Learned estimates of DFT results for materials that may not exist.

ML-r2SCAN run on Sr3B2P4 in Pm-3m finished: longitudinal sound speed = 5.2 km/s
ML-r2SCAN shifted to the HSE06 gap run on Si2InReO6 in P21/c finished: birefringence at 589 nm = 0.17
ML-r2SCAN run on Mg4AgZn2 in R-3m finished: reflectance (550 nm) = 76 %
ML-r2SCAN+rVV10 and PBEsol+U run on NbS4 in C2/c finished: electronic polarisability = 19 Å³ per formula unit
ML-r2SCAN run on SrZrSeO6 in P-4m2 finished: vibrational free energy (1000 K) = -211 meV/atom
ML-r2SCAN run on SrNi3As2 in C2/m finished: resistivity times mean free path = 18 ×10⁻¹⁶ Ω m²
ML-r2SCAN run on NaCaPd4 in P-4 finished: longitudinal sound speed = 4.3 km/s
ML-r2SCAN run on Y2Au4PdGa3 in P-4m2 finished: permittivity at 633 nm (ε1) = -9
ML-r2SCAN+rVV10 run on I4/m Ti5Se4(100) on F-43m BN(110) finished: shortest distance across = 2.2 Å
ML-r2SCAN+rVV10 run on P-62m Pd2Si(10-10) on C2/c CaAl4O7(11-1) finished: interface dipole = 0.5 eV
ML-r2SCAN run on Ca3TiGaSiN5 in P-1 finished: r2SCAN gap without the coupling = 1.2 eV
ML-r2SCAN0 run on PaHf14SnO32 in Pc finished: density = 10 g/cm³
ML-r2SCAN+rVV10 run on AlCrSe3 in Pnma, at 300 K finished: lattice thermal conductivity (c) = 6 W/(m K)
ML-r2SCAN run on Sr2La6Mg21Zn12Pt7 in Amm2 finished: interband ε2 (5 eV) = 4.7
ML-r2SCAN+rVV10 shifted to the HSE06 gap run on B12H15NO5 in P21 finished: refractive index at long wavelengths = 1.7
ML-r2SCAN+rVV10 run on Ag2ZnSbTe4 in P2/m finished: interband ε2 (2 eV) = 21
ML-r2SCAN run on RhPu2 in P6/mmm finished: magnetisation = 1.05 T
ML-r2SCAN run on NbInPd in Cmcm finished: volume = 18 Å³/atom
ML-r2SCAN run on CdGa4O7 in C2/c finished: hole Frohlich coupling = 6
ML-r2SCAN run on ordered GeSe0.25Te0.75 in Pm-3m finished: rms Fermi velocity = 5.6 ×10⁵ m/s
ML-r2SCAN+rVV10 run on ZrH2(101) on top of TiTc(110) finished: contact potential = -0.8 eV
ML-r2SCAN+rVV10 shifted to the HSE06 gap run on Tl3Gd2ScS6 in C2/m finished: refractive index at long wavelengths = 2.6
ML-r2SCAN run on CoAg2B2Ru in P-3m1 finished: density = 9 g/cm³
ML-r2SCAN run on Rb2Ba3RhTa3O13 in Cmcm finished: r2SCAN gap without the coupling = 1.4 eV
ML-r2SCAN run on Na2CuIn3 in Cm, neutral missing Cu atom, Cu-rich growth conditions finished: unrelaxed formation energy = 0.5 eV
ML-r2SCAN+rVV10 run on Ba3In2Ni7 in P-3m1 finished: cohesive energy = 3.9 eV/atom
ML-r2SCAN run on Ce2ScNb4C3 in P3m1 finished: interband ε2 (5 eV) = 10
ML-r2SCAN+U run on V5O4(BO3)2 in P21212, at 300 kelvin finished: lattice thermal conductivity in 100 nm grains = 5 W/(m K)
ML-r2SCAN run on Ta6BBi2 in C2/m finished: interband ε2 (0.5 eV) = 54
ML-r2SCAN run on Ba2CuO2F2 in I4/mmm, at 300 K finished: median lifetime (heat carriers) = 5 ps
ML-r2SCAN run on NbVO2Cl4 in P1 finished: highest polar longitudinal frequency = 857 cm-1
ML-r2SCAN run on K2Li14Hf3O14 in Immm finished: electron polaron mass = 1.4 m_e